Estimated by a model fitted to DFT

NaCl-type ThGe(100) on hexagonal PtSn(10-10) | estimated r²SCAN+rVV10 | interfacial work of separation: 1.81 J/m²